Surrogate-model predictions

At the surrogate HSE06 level, a nearest-neighbor pair of Si at a Hf site and a Be_Hf substitution in baddeleyite-type HfO2 shows a binding energy for all-neutral constituents of 1.28 eV.
At the ML-HSE06 level, Ta in place of one Al atom beside C replacing an Al atom in alpha-Al2O3 (R-3c) shows a binding energy (attraction positive) for C_Al(+1) + Ta_Al(+2) → C_Al–Ta_Al(+3) of 0.56 eV.
According to ML-predicted HSE06, the Be_Si-V_Si pair in α-quartz SiO2 (remark: shallow levels aren't counted) has a E(+1/0) − E_VBM of 0.57 eV.
According to ML-r2SCAN, interstitially diffusing Ru carrying total charge +1 in SiC (3C) has an energy barrier for diffusion (excluding formation) of 2.16 eV.
At the ML-predicted HSE06 level, a Cr atom at an interstitial site beside an Ag atom occupying a Si site in silicon (remark: shallow levels aren't counted) shows a 0/-1 level, VBM-referenced of 0.89 eV.
At the ML-estimated HSE06 level, As hopping via vacancies in ZrO2 (P21/c) (monoclinic, on O's site, paired with a vacancy of O, charge -1) shows a migration barrier of 3.03 eV.
At the ML-HSE06 level, an interstitial Na atom adjacent to a single Ga atom replacing Hf in Hf0.5Zr0.5O2 in hafnia's polar orthorhombic form, with Hf and Zr in alternate (001) planes (remark: shallow levels aren't counted) shows a ε(0/-2) above the valence band maximum of 5.05 eV.
According to estimated HSE06, the S_N-W_Ga pair in hexagonal GaN has a complex binding energy for total charge +1 of 0.41 eV.